Surrogate-model predictions for real and hypothetical materials (not simulated directly).

[ML-r²SCAN] Sm6Cu2HgO12 (space group Pnnm), neutral samarium monovacancy (VSm), Sm-rich (remark: 4f moments left out): change in total magnetization = 1.18 Bohr magnetons
[ML-r²SCAN] Mn2Co5Ni3 (space group R3): Im(ε) at 633 nm = 24.1
[ML-r2SCAN shifted to the HSE06 gap] CsLiP2O6 (space group Fdd2): static refractive index n(0) = 1.531
[ML-r2SCAN+rVV10] RbAgTeBr6 (space group P312): estimated Eg^dir = 2.39 eV
[ML-r²SCAN] Cd3(PO4)2 (space group R-3m), (01-12) slab: estimated surface band gap = 2.71 eV
[ML-r²SCAN] PdCu2Au2 (space group Cmc2_1): bulk resistivity times mean free path along the axis where the product is largest = 13.2 ×10⁻¹⁶ Ω m²
[ML-r²SCAN] Ba2Rh4SnGe3 (space group P-4m2): elastic modulus (E) = 91 GPa
[ML-r²SCAN] Hf4Au9Al13 (space group P-6m2): minimum plasma energy ħω_p = 2.27 eV